Surrogate-model predictions for real and hypothetical materials (not first-principles results).

Within ML-r2SCAN with HSE06 band edges, Nb₃Rh/AlSb (110) (remark: this method failed a lab check) is found to have an n-type SBH of 0.88 eV. Er₅Ga₃/3C-SiC (110) was studied in ML-r2SCAN with HSE06 band edges (remark: this method failed a lab check; 4f levels left out), where its n-type SBH equals 0.59 eV. Within ML-r2SCAN with HSE06 band edges, Ni₃Ga/AlSb (001) (remark: this method failed a lab check) is found to have an n-type SBH of 0.99 eV. Within ML-r2SCAN with HSE06 band edges, Hf₂Cu/InGaAs₂ (110) (remark: this method failed a lab check) is found to have an n-type SBH of -0.19 eV. LaIr₅/CdSe (10-10) was studied in ML-r2SCAN with HSE06 band edges (remark: this method failed a lab check), where its n-type SBH equals -0.31 eV. PdSn/4H-SiC (000-1) was studied in ML-r2SCAN with HSE06 band edges (remark: this method failed a lab check), where its n-type SBH equals 1.40 eV. Within ML-r2SCAN with HSE06 band edges, YPb₃/GaN (000-1) (remark: this method failed a lab check) is found to have an n-type SBH of 0.59 eV. Within ML-r2SCAN with HSE06 band edges, PdCoO₂/SiGe (001) (remark: this method failed a lab check) is found to have an n-type SBH of 0.53 eV. V/ZnO (000-1) was studied in ML-r2SCAN with HSE06 band edges (remark: this method failed a lab check), where its n-type SBH equals -0.06 eV. Within ML-r2SCAN with HSE06 band edges, LaRu₂/ZnO (0001) (remark: this method failed a lab check) is found to have an n-type SBH of -0.35 eV. Within ML-r2SCAN with HSE06 band edges, YPb₃/GaAs (110) (remark: this method failed a lab check) is found to have an n-type SBH of 0.57 eV. Within ML-r2SCAN with HSE06 band edges, V2AlC on AlGaAs2(110) (remark: this method failed a lab check) is found to have an n-type SBH of 0.62 eV. Within ML-r2SCAN with HSE06 band edges, Au₂Ga/InAlP₂ (001) (remark: this method failed a lab check) is found to have an n-type SBH of 1.31 eV. CuGa₂/AlGaN₂ (10-10) was studied in ML-r2SCAN with HSE06 band edges (remark: this method failed a lab check), where its n-type SBH equals 1.79 eV. Rh₃Se₈/6H-SiC (000-1) was studied in ML-r2SCAN with HSE06 band edges (remark: this method failed a lab check), where its n-type SBH equals 1.54 eV. Within ML-r2SCAN with HSE06 band edges, Hf₂Cu/α-Ga₂O₃ (0001) (remark: this method failed a lab check) is found to have an n-type SBH of -0.08 eV.